Calculated results with some random noise added

Formula  Case  Functional  Migration energy for two-dimensional diffusion in the (0 0 1) plane [eV]
hexagonal La2O3  tantalum hopping between interstitial positions, charge state +5  approximate r2SCAN  1.64